Estimates, from a fitted model

# ML-estimated mean atomic volume [Å³]; ML-estimated heat of formation [eV/at.]; ML-estimated highest phonon frequency [wavenumbers]; ML-estimated Debye temperature [K]
CoMoH2SO7 = 11.33 -1.5 2151 352
OsSeO = 13.96 -0.65 514 363
LiIn2SiNO8 = 11.93 -1.9 1467 408
RbVMo4O15 = 14.53 -2.1 1064 324
MgSb2O5.2S0.8 = 15.22 -1.8 912 292
SrP2H2CO6 = 12.17 -2.1 2181 370
RbNaMoH4O6 = 13.31 -1.6 2312 278
Tb26Os8Pd9 [P4/mbm] = 23.6 -0.53 189 195
Cs2Cd3S4 [P6_3/mmc] = 28.7 -1.0 316 179
Na2MnP2H2O8F2 = 10.98 -2.2 2310 439
Rb2Cd2Si8O19 [P2_1/m] = 14.00 -2.8 1172 444
KErCdTe3 = 33.8 -1.2 169 151
La9Sm2Mn3P7 = 25.1 -1.2 296 243
Y2In0.06C2.94N6 = 14.48 -0.8 2242 430
K2FeH2C5S6O2 = 20.3 -0.45 2335 217
GaMnSb = 20.4 -0.21 209 250
Pd7Sc3Si12Ir9Pt = 14.39 -0.8 453 328
Zn0.05Mg0.95CO3 = 9.33 -2.3 1484 687
BTi5OS0.9Se0.1N2 = 11.18 -1.8 697 656
Ce8Ni18As11 = 16.05 -0.8 257 290
Ti3Pb4Sb4 [I-42m] = 24.7 -0.31 229 181
RbMo3I4Br3 = 34.0 -0.77 290 112
EuCu3Co4O12 = 9.45 -1.3 638 541
Cu2PH7PbO9 = 9.67 -1.3 3167 372